Task: estimate the ML-r2SCAN+rVV10 with HSE06 band edges result for the tetragonal GeO2(100)/rhombohedral Sb2TeSe2(0001) interface.
Answer: valence-band edge of GeO2 above that of Sb2TeSe2 -3.8 eV

Task: estimate the ML-r2SCAN+rVV10 result for the LiClO2 bilayer (remark: this method failed a lab check).
Answer: work of adhesion 0.29 J/m^2

Task: estimate the ML-r2SCAN result for NiPt3B [C2/m].
Answer: incompressibility 230 GPa

Q: What does ML-r2SCAN give for amorphous SiO2/HfO2 with an oxide layer of 75% P and 25% Ag (remark: a learned potential made the glass; this method failed a lab check; the HfO2 is largely crystalline)?
A: The shift in threshold voltage is -0.79 V.

Task: estimate the ML-r2SCAN result for ZrMn3 [P1].
Answer: E_form -0.1 eV per atom

Q: What does ML-r2SCAN+rVV10 give for the (0001) Ga7BiO12 surface [P31c]?
A: The ionization energy is 6.2 eV.

Q: What does ML-r2SCAN+U and HSE06 give for TaCrSi4O10 [P4/ncc]?
A: The ε(0) is 6.1.

Q: What does ML-r2SCAN give for RhSb on top of amorphous ZrO2 (remark: a learned potential made the glass; this method failed a lab check)?
A: The effective metal work function is 4.7 eV.

Q: What does ML-r2SCAN+rVV10 give for fcc Th(100) on palmierite-type Sr3V2O8(0001) (remark: this method failed a lab check)?
A: The interfacial work of separation is 1.1 J/m^2.

Task: estimate the ML-r2SCAN+rVV10 result for D03 LaMg3(100) on fcc Cu(110), coincidence cell 4 (remark: this method failed a lab check).
Answer: interfacial work of separation 2.6 J/m^2

Q: What does ML-r2SCAN with HSE06 band edges give for Mo3Ga on an InP(001) substrate (remark: this method failed a lab check)?
A: The barrier height Φ_Bn is 0.4 eV.

Task: estimate the ML-PBEsol result for the (21-30) V3Te4 surface [P63/m].
Answer: γ_surf 0.6 J/m^2